Properties predicted by machine learning for known or invented materials (not simulated directly):

| Compound | Space group | Case | Theory | Remark | Result |
|---|---|---|---|---|---|
| Mn$_3$Fe$_2$Sn(PS$_4$)$_6$ | P1, triclinic | - | ML-r²SCAN+U | - | mean electron mass 4.6 m_e |
| barium selenide (BaSe) | Fm$\bar{3}$m, cubic | (110) surface, from the bulk band edges | ML-HSE06 | - | ionization energy 4.89 eV |
| SrCuRhP2 | I-4m2 | - | ML-r²SCAN | - | shear modulus 42.7 GPa |
| a-Al$_{0.9}$Mg$_{0.1}$O$_{1.05}$N$_{0.26}$/Si | - | - | ML-r²SCAN with hybrid band edges | a learned potential made the glass; this method failed a lab check | electron barrier 1.27 eV |
| barium aluminum oxide (BaAl$_4$O$_7$) | C2/c, monoclinic | O self-interstitial ($\mathrm{O_{i}}$), defect formation energy minimized over growth conditions | ML-r²SCAN with HSE06 band edges | further charges may be stable | formation energy with Fermi level in mid gap 1.84 eV |
| SrCaZnN2 | Cmc21 | - | ML-r²SCAN+rVV10 | without LO-TO splitting | top optical phonon 556 cm-1 |
| nickel vanadium oxide (NiV$_3$O$_8$) | C2, monoclinic | - | ML-r²SCAN+U | - | hole mass 9.3 m_e |
| zircon-type ZrSiO$_4$(110)/trigonal AgScSe$_2$(10$\bar{1}$2) interface | - | - | ML-r²SCAN+rVV10 with HSE06 band edges | - | valence offset (film less substrate) -4.14 eV |
| Sc4TiTaCr4C10 | P-3m1 | (10-17) surface | ML-r²SCAN | - | surface energy 2.00 J/m2 |
| As$_1$B$_8$Te$_{44}$S$_{47}$ glass (at.%) | - | - | ML-r²SCAN+rVV10 | a learned potential made the glass | formation energy -0.04 eV/atom |
| orthorhombic Bi$_2$TeO$_5$(100) covered by fcc Al(111) | - | - | ML-r²SCAN+rVV10 | this method failed a lab check | work of separation 0.99 J/m² |
| Na2Al4O7 | P-3 | (10-10) surface, from the bulk band edges | ML-r²SCAN | - | ionization energy 6.05 eV |